VGe2 on AlN(0001); ML-r2SCAN with HSE06 band edges (remark: this method failed a lab check); n-type Schottky barrier height 2.56 eV
MgV2O9P2 (Pnma, orthorhombic); ML-r2SCAN+U and HSE06; εs 8.5
Sr2Te3 (Pnma), Te migration by the vacancy mechanism, charge: -2, path: the easiest; ML-HSE06 on a learned potential's paths; migration barrier 0.54 eV
Zn5CdCs2O7 (C2/m, monoclinic); ML-r2SCAN+rVV10; predicted band-gap energy 1.56 eV
ScTe4 (P4/mcc, tetragonal); ML-r2SCAN+rVV10; plasma frequency ωp 3.06 eV
TiSnB2O6 (R-3, rhombohedral); ML-DFT (r2SCAN); conduction-band effective mass 5.2 m0
amorphous Mo61Ba24P15 oxide; ML-r2SCAN with HSE06's shift (remark: a learned potential made the glass; this method failed a lab check); predicted E_Tauc 4.23 eV
Sr2PdTcO6 (P21/c), Sr migration by the vacancy mechanism, charge: 2, path: the easiest; ML-r2SCAN on a learned potential's paths; migration barrier 2.40 eV
interface between Rh(111) and YTaO4(−111); ML-r2SCAN+rVV10 with HSE06 band edges; n-type Schottky barrier height 2.27 eV
BMgZn3 (Cmcm, orthorhombic); ML-DFT (r2SCAN); plasma frequency ωp 5.32 eV
Th5Pd2Au (I4/mcm), neutral Au vacancy, Au-rich; ML-DFT (r2SCAN); formation energy 2.51 eV
HfPbCl6 (R-3, rhombohedral); ML-r2SCAN+rVV10; hole effective mass mh* 1.85 m0